Machine-learning estimates, not calculations

compound; functional; remark; separation work [J m-2]
ZrSe₃(001) on a CaHCl(001) substrate; surrogate r2SCAN+rVV10; -; 0.2
LaZn(110) on a ZrB₂(101̄1) substrate; surrogate r2SCAN+rVV10; -; 2.8
Au(100) on a Zr₂InN(0001) substrate; surrogate r2SCAN+rVV10; -; 4.1
NbRu(111) on a Li₂PdO₂(001) substrate; surrogate r2SCAN+rVV10; this method failed a lab check: work of separation; 2.3